{"formula": "Ba2CdBr6", "sg": "P-3", "xc": "ML-r2SCAN+rVV10", "vibrational Helmholtz energy A_vib at 1000 K [meV/atom]": -555}